# Surrogate-model predictions

[ML-DFT-r2SCAN] NiPtMg (Imm2): spin polarisation of current = 38 %
[ML-DFT-r2SCAN] Co4Pd5Ag (P4/mmm, #123): spin polarisation of current = 47 %
[ML-DFT-r2SCAN] Ti6Fe5Sn (Immm, #71): spin polarisation of current = 55 %
[ML-r²SCAN+rVV10] UBi (Pm-3m): spin polarisation of current = 1 %
[ML-r²SCAN+rVV10] La5MnCrTe2 (Cmce, #64): spin polarisation of current = 3 %
[ML-r²SCAN+rVV10] MnTeSe4 (P2/m): spin polarisation of current = 78 %
[ML-DFT-r2SCAN] Sc4MnPd5 (P4/mmm, #123): spin polarisation of current = 4 %
[ML-DFT-r2SCAN] Eu3Nb28Al2Ga2Pt2 (I4/mmm, #139): spin polarisation of current = -16 %
[ML-DFT-r2SCAN] Ba3V5RhW4Au3 (P4/mmm, #123): spin polarisation of current = -1 %
[ML-DFT-r2SCAN] Ba2YCdFe (Pmc21, #26): spin polarisation of current = 12 %
[ML-DFT-r2SCAN] U2N2As (I4/mmm, #139): spin polarisation of current = 98 %
[ML-DFT-r2SCAN] TiCu3Si3 (P4/nmm): spin polarisation of current = 1 %